Estimates for ideal, clean interfaces

Within ML-predicted r²SCAN+rVV10, monoclinic BeP2(11-1) with a trigonal SnS2(0001) overlayer is found to have a work of separation of 0.27 J/m^2.